Values estimated by a neural network (not simulated directly):

Ni4PSi3 in Pm, monoclinic / ML-r²SCAN / spectral extent of optical hyperbolicity: 0.000 eV
Zr3Ni8Ag in R3m, rhombohedral / ML-r²SCAN / spectral extent of optical hyperbolicity: 0.000 eV
Sr2Fe3CoB4 in Amm2, orthorhombic / ML-r²SCAN / spectral extent of optical hyperbolicity: 0.000 eV
Ta7Si9GeN in P63/mmc, hexagonal / ML-r²SCAN / spectral extent of optical hyperbolicity: 0.000 eV
Hg2NbF6 in P-31m / ML-r²SCAN+rVV10 / spectral extent of optical hyperbolicity: 1.369 eV
AlAg10Sn4Ge5Au2 in R-3 / ML-r²SCAN / spectral extent of optical hyperbolicity: 0.000 eV
Ca2Ni3CoSb4 in P-4m2, tetragonal / ML-r²SCAN / spectral extent of optical hyperbolicity: 0.000 eV
AgGe3 in Cmmm, orthorhombic / ML-r²SCAN / spectral extent of optical hyperbolicity: 0.001 eV
Sc2Hf2Rh3 in R-3m, rhombohedral / ML-r²SCAN / spectral extent of optical hyperbolicity: 0.000 eV
Rh2PtSb8 in Cm, monoclinic / ML-r²SCAN / spectral extent of optical hyperbolicity: 0.000 eV
Tm2In in P63/mmc, hexagonal / ML-r²SCAN / spectral extent of optical hyperbolicity: 0.000 eV
Ba3NiTe2O9 in P-3m1, trigonal / ML-r²SCAN / spectral extent of optical hyperbolicity: 0.000 eV
ErAuIn5 in P4/mmm, tetragonal / ML-r²SCAN / spectral extent of optical hyperbolicity: 0.000 eV
Y2BaGa9 in P4/mmm / ML-r²SCAN / spectral extent of optical hyperbolicity: 0.000 eV
Ti6Mn4Fe3Ni3Ir2 in P4/mmm / ML-r²SCAN / spectral extent of optical hyperbolicity: 0.000 eV
La4RhBa3 in Pmm2, orthorhombic / ML-r²SCAN / spectral extent of optical hyperbolicity: 0.000 eV
PdRhCuAl in Pmmm / ML-r²SCAN / spectral extent of optical hyperbolicity: 0.000 eV
Ca2Ru5SnGa2 in P4/mbm, tetragonal / ML-r²SCAN / spectral extent of optical hyperbolicity: 0.000 eV
AlRuSe4 in P21/c, monoclinic / ML-r²SCAN / spectral extent of optical hyperbolicity: 0.002 eV
Zn2PtAuAl4 in Amm2 / ML-r²SCAN / spectral extent of optical hyperbolicity: 0.000 eV
Ca2Fe3PtSi4 in P-4m2, tetragonal / ML-r²SCAN / spectral extent of optical hyperbolicity: 0.000 eV
Zr3Ti16Ir3Rh6 in P4/mmm / ML-r²SCAN / spectral extent of optical hyperbolicity: 0.000 eV
Hf2In2CoRu in P31m, trigonal / ML-r²SCAN / spectral extent of optical hyperbolicity: 0.000 eV
Y2In5Ga9AgSn2 in Fmm2, orthorhombic / ML-r²SCAN / spectral extent of optical hyperbolicity: 0.000 eV
YSc2Ni4 in C2/c / ML-r²SCAN / spectral extent of optical hyperbolicity: 0.000 eV
HfO in P-6m2, hexagonal / ML-r²SCAN / spectral extent of optical hyperbolicity: 0.000 eV
ScAu2Al in P4/mmm, tetragonal / ML-r²SCAN / spectral extent of optical hyperbolicity: 0.000 eV
Sr4ScIn5 in I4/m, tetragonal / ML-r²SCAN+rVV10 / spectral extent of optical hyperbolicity: 0.000 eV
Mg14AlSi in Amm2, orthorhombic / ML-r²SCAN / spectral extent of optical hyperbolicity: 0.000 eV
ScGeTe2Pd7Rh in Cm / ML-r²SCAN / spectral extent of optical hyperbolicity: 0.000 eV
InPd5Cu2 in I4/mmm, tetragonal / ML-r²SCAN / spectral extent of optical hyperbolicity: 0.000 eV
In5PS4 in I4/m / ML-r²SCAN / spectral extent of optical hyperbolicity: 0.000 eV